Machine-learning estimates, not calculations

Compound, Theory, Remark, Work per unit area to separate the interface into two free surfaces [J/m2]
orthorhombic TaNi₃(010) on top of cubic CoSi(110), ML-predicted r2SCAN+rVV10, -, 4.53
P-3m1 Li2CeN2(0001) on Fm-3m LiCl(100), ML-predicted r2SCAN+rVV10, -, 0.32
cubic NiMnSb(100) on top of antiperovskite Ti₃AlC(111), ML-predicted r2SCAN+rVV10, -, 3.6
Fd-3m LuRh2(111) on F-43m HfPdSn(100), ML-predicted r2SCAN+rVV10, this method failed a lab check: work of separation, 3.63